Machine-learning estimates, not calculations

body-centered cubic Na(100)/cubic LaMg₂(110) junction by estimated r2SCAN+rVV10 => work of interfacial separation 0.88 J m⁻²